| crystal | symmetry | case | theory | remark | result |
|---|---|---|---|---|---|
| amorphous Si–B–O–N (29.6 at.% Si, 10.4 at.% B, 30 at.% O and 30 at.% N) | - | - | ML-r2SCAN+rVV10 | a learned potential made the glass | Young's modulus 135 GPa |
| nickel (001) deposited on pentamolybdenum trisilicide (101) (W5Si3 structure) | - | - | ML-r2SCAN+rVV10 | this method failed a lab check | interface separation energy 4.63 J m-2 |
| InAl3P4 | P-43m, #215 | Ge atom occupying a P lattice site | ML-HSE06 | further charges may be stable | (0/1−) CTL above the VBM 0.78 eV |
| K4Li2Ti3O9 | Cm | - | ML-HSE06 | - | estimated bandgap 5.40 eV |
| P63/mmc YSF(0001) on Fd-3m Ca2Nb2O7(110) | - | - | ML-r2SCAN+rVV10 with HSE06 band edges | - | valence band offset (film relative to the substrate) 0.20 eV |
| Nb2Fe4O9 | P3c1, #158 | - | ML-r2SCAN+U | - | rigidity modulus 53 GPa |
| Ti3FeCo4Sn3Sb | P-43m, #215 | - | ML-r2SCAN | - | estimated bandgap 0.00 eV |
| B3 beryllium telluride (110)/trigonal silica (01-11) junction, coincidence cell 2 | - | - | ML-r2SCAN+rVV10 | this method failed a lab check | work of separation per unit area 1.11 J m-2 |
| amorphous GeTeSe (atomic ratio Ge:Te:Se = 44:5:51) | - | - | ML-r2SCAN+rVV10 | a learned potential made the glass | Young's modulus 25.1 GPa |
| Y2Re2N3 | C2/m, #12 | neutral N vacancy defect, N-rich conditions | ML-r2SCAN | - | defect formation energy 2.59 eV |
| Ag4Fe2N9 | C2/c | - | ML-r2SCAN+U | - | compression modulus 62 GPa |
| amorphous Fe93La4In3 oxide | - | - | ML-r2SCAN+rVV10 | a learned potential made the glass | Young's modulus 103 GPa |
| junction between lead hafnate and Pb0.5Ba0.5ZrO3 on CaTiO3(001) | - | - | an ML model of a dielectric-dependent hybrid + SOC | this method failed a lab check | valence band offset (first layer relative to the second layer) 0.14 eV |
| hexagonal YGa2 (10-11) on cubic zinc selenide (110) | - | - | ML-r2SCAN+rVV10 with HSE06 band edges | this method failed a lab check | n-type Schottky barrier height 0.62 eV |
| LaMnFeGe2PbO10 | P1 | - | ML-r2SCAN+U | - | rigidity modulus 50 GPa |
| Rh | Fm-3m, #225 | Si in dilute solid solution | ML-r2SCAN | - | solution enthalpy referenced to the pure solute element -1.57 eV |
| Ca3Mg2Ag | P4/mmm | - | ML-r2SCAN | - | heat of formation -0.13 eV atom⁻¹ |
| CdAlSiAs3 | Cc | temperature: 300 | ML-r2SCAN+rVV10 | - | Tr(κ_L)/3 of the isotopically pure material at 300 K (BTE, r2SCAN functional) 10.7 W m-1 K-1 |
| Ba5SnS6 | C2/m, #12 | As atom occupying a S lattice site | ML-r2SCAN+rVV10 with HSE06 band edges | further charges may be stable | (0/1−) CTL above the VBM 1.07 eV |
| junction between indium phosphide and Hg0.6875Cd0.1875Mg0.125S0.875Se0.125 on GaAs(001) | - | - | ML-HSE06 + SOC | this method failed a lab check | valence band offset (first layer relative to the second layer) 0.39 eV |
| TiMnSi | P-62m, #189 | Mn–Ti antisite pair, charge: 0 | ML-r2SCAN | - | defect formation energy E_form of a closely spaced antisite pair 1.54 eV |
| amorphous La27.6Ba15.5O56.9 | - | - | ML-r2SCAN+rVV10 | a learned potential made the glass | Young's modulus 54 GPa |
| AlGeTe2 | R-3m, #166 | (10-14) facet | ML-r2SCAN+rVV10 | - | surface energy per unit area 0.26 J m-2 |
| amorphous SiO2/HfO2 with an oxide layer of 50% Be and 50% Lu | - | - | ML-r2SCAN | a learned potential made the glass; this method failed a lab check; the HfO2 is largely crystalline | change in threshold voltage -0.130 V |